Compound & Space group & System & Theory & IP [eV] \\
\hline
RbGe2Br5 & I4/mcm, No. 140 & (102) surface & ML-r²SCAN+rVV10 & 6.22 \\
TlZnYO4 & R3m, No. 160 & (11-20) surface & ML-r2SCAN & 5.59 \\
LaAcO2Te & Cmcm & (131) surface & ML-r²SCAN+rVV10 & 3.70 \\
PSN & Ima2, No. 46 & (010) surface & ML-r2SCAN & 6.98 \\
Y3BeCrS7 & P63 & (10-10) surface & ML-r²SCAN+rVV10 & 4.94 \\
BaFe2O3 & I41/amd, No. 141 & (001) surface & ML-r2SCAN & 1.96 \\
CeNbO4 & C2/c & (112) surface & ML-r2SCAN & 3.65 \\
W2Ge3O12 & P321, No. 150 & (0001) surface & ML-r2SCAN & 8.99 \\